ML-r2SCAN predicts that MgIr3Ga2 (P-6) has an ωp,max of 6.70 eV.